Properties predicted by machine learning for possibly hypothetical materials (not calculations)

Calculations on Zn0.6875Mg0.3125Se0.0625Te0.9375/AlAs0.875Sb0.125 on InAs(001) with ML-HSE06 + SOC (remark: this method failed a lab check) yield a VBO (Zn₀.₆₈₇₅Mg₀.₃₁₂₅Se₀.₀₆₂₅Te₀.₉₃₇₅ relative to AlAs₀.₈₇₅Sb₀.₁₂₅) of -0.3 eV.

With ML-HSE06, we obtain for Li on Zn's site in BeZnSi2P4 (I-4) (remark: further charges may be stable) a (−1/0) thermodynamic transition level above the valence band edge of 0.1 eV.

Calculations on Ga₄HgTeAs₂N₂ (P2₁) with ML-r2SCAN yield a r2SCAN-BTE orientationally averaged lattice thermal conductivity at 300 K in the isotopically pure limit of 4 W m-1 K-1.

Calculations on amorphous Zr38Ta37Zn25 oxide with ML-r2SCAN (remark: a learned potential made the glass) yield a static dielectric constant ε_0 of 20.

Calculations on a-Ge₀.₀₅Si₀.₁₃Sb₀.₃Te₀.₅₂ with ML-r²SCAN+D3 (remark: a learned potential made the glass) yield a ΔE_form of 0.0 eV/atom.

Calculations on the (101) face of ZrGe₇O₁₆ (C2) (from the bulk band edges) with ML-HSE06 yield an E_vac − E_VBM of 9.6 eV.

Calculations on ZrTaBe₂Nb₂B₆ (P3m1) with ML-r2SCAN yield a r2SCAN plasma frequency of 3.9 eV.

With ML-r2SCAN, we obtain for W₂SiO₆ (Fddd) a predicted band gap of 0.1 eV.

With ML-r²SCAN+rVV10 with HSE06 band edges, we obtain for the TiSi₂ (010) (Cmcm)/YPO₄ (100) interface (remark: this method failed a lab check) a barrier height Φ_Bn of 2.6 eV.

With ML-HSE06 + SOC, we obtain for the Sn₀.₁₂₅Si₀.₈₇₅/Ge₀.₈₇₅Si₀.₁₂₅ interface, (110) orientation, at the in-plane lattice constant of Ge (remark: this method failed a lab check) a VBO (Si₀.₈₇₅Sn₀.₁₂₅ relative to Si₀.₁₂₅Ge₀.₈₇₅) of -0.3 eV.

Calculations on the (111) surface of Ni9InSi2 (P4/mmm) with ML-RPBE yield a RPBE-calculated nitrogen adsorption energy ΔE_N* of -0.1 eV.

Calculations on SmRhCu (Pnma) with ML-r2SCAN yield a bare plasma frequency ω_pl of 3.3 eV.

Calculations on the (10-12) surface of Cu3C2As (P63/mmc) with ML-r2SCAN yield a vacuum work function of 4.6 eV.

Calculations on Ge₂Te₃ (C2) (temperature: 300) with ML-r²SCAN+rVV10 yield a r2SCAN-BTE orientationally averaged lattice thermal conductivity at 300 K in the isotopically pure limit of 0.5 W m-1 K-1.

With ML-HSE06, we obtain for C on As's site in In3GaAs4 (P-43m) (remark: further charges may be stable) a (−1/0) thermodynamic transition level above the valence band edge of 0.0 eV.

With ML-r2SCAN, we obtain for Si and Hf on each other's sites in HfSi2 (I41/amd) (charge: 0) an antisite pair formation energy (nearby sites) of 3.8 eV.

Calculations on Ca₂MnAsO₆ (P4) with ML-r²SCAN+U yield a predicted band gap of 0.9 eV.

Calculations on monolayer PdSe2 on WSi2(110) with ML-r²SCAN+rVV10 with HSE06 band edges (remark: this method failed a lab check) yield a barrier height Φ_Bn of 0.9 eV.

With ML-r²SCAN+rVV10 with HSE06 band edges, we obtain for the WSi₂ (110)–monolayer PtSe₂ interface (remark: this method failed a lab check) a barrier height Φ_Bn of 0.9 eV.

Calculations on the TbTe (100)/YScO₃ (110) interface with ML-r²SCAN+rVV10 with HSE06 band edges (remark: this method failed a lab check; 4f levels left out) yield a barrier height Φ_Bn of 1.9 eV.

With ML-r2SCAN, we obtain for Ba3LaIn6Sn6 (C2221) a bare plasma frequency ω_pl of 3.0 eV.

With ML-r2SCAN, we obtain for As4P6ON12 (I-43m) an electron band mass of 1.3 m_e.

Calculations on NaMgCoF₆ (P4₂nm) with ML-r²SCAN+U yield a hole eff. mass of 22 m_e.

With ML-HSE06, on the structure from r²SCAN+U, we obtain for V12Ni7O36 (P1) an optical permittivity ε_opt of 5.0.